Calculated results with some random noise added

monoclinic ZrO2, Si-on-Zr substitution paired with an Y-on-Zr substitution by approximate HSE06 -> binding energy (positive if they attract) (Si_Zr(0) + Y_Zr(-1) → Si_Zr–Y_Zr(-1)) 0.4 eV
GaN, Li-on-Ga substitution paired with a S-on-N substitution by approximate HSE06 -> binding energy (positive if they attract) (Li_Ga(0) + S_N(+1) → Li_Ga–S_N(+1)) 0.82 eV
4H-SiC (P63mc), Ge on Si's site next to Ti on Si's site by approximate HSE06 -> binding energy (positive if they attract) (between neutral defects) 0.43 eV